Approximate values: calculated results with some random noise added.

Our approximate HSE06 estimate of the migration energy (E_m) for three-dimensional transport for the lanthanum–vacancy pair moving on the boron sublattice in cubic BN (F-43m, zinc-blende, 3- charge state) is about 4.85 eV.
Based on approximate r2SCAN+rVV10 with HSE06 band edges, the conduction band discontinuity ΔE_c (positive if higher in PtSTe) for PtSTe on GaSe is estimated at about -0.26 eV.
The approximate r2SCAN pair binding energy (F_O⁺ + Vac_O⁰ → (F_O–Vac_O)⁺, positive = bound) for a complex of an oxygen vacancy defect and a fluorine atom occupying an oxygen lattice site (Vac_O–F_O) in cubic Y2O3 is 0.34 eV.
System: amorphous ZrO2 covered by MoSi3 (remark: a learned potential made the glass); functional: approximate r2SCAN; W_sep (unrelaxed): about 1.86 J m-2.
In this work, the diffusional activation energy for the tin–vacancy pair moving on the cobalt sublattice in hexagonal Co (P6_3/mmc, hcp) at the approximate r2SCAN level is 2.5 eV.
